ML-r2SCAN predicts that the cesium dysprosium oxide CsDyO2 (space group Pc) has a zero-point energy (ZPE) of 42.1 meV/atom. ML-r2SCAN predicts that the scandium gallium oxide Sc3GaO6 (space group R-3) has a zero-point energy (ZPE) of 70.6 meV/atom. ML-r2SCAN+rVV10 predicts that Cs2GeSe4 (space group C2/m) has a zero-point energy (ZPE) of 21.5 meV/atom. ML-r2SCAN predicts that the vanadium chromium telluride V4CrTe8 (space group P63/mmc) has a zero-point energy (ZPE) of 27.0 meV/atom.